amorphous Hf84Sc12Si4 oxide; ML-r2SCAN+rVV10 (remark: a learned potential made the glass); formation energy -3.72 eV/atom
cubic HfGe31C32 (space group P-43m); ML-HSE06; estimated band gap 2.40 eV
Pb(111) on BiOCl(001) (matlockite structure); ML-r2SCAN+rVV10 (remark: this method failed a lab check); work of separation 0.28 J/m²
F-43m AlP(110) on I4/mmm Rb2HgO2(001); ML-r2SCAN+rVV10 with HSE06 band edges; valence offset (film less substrate) -1.24 eV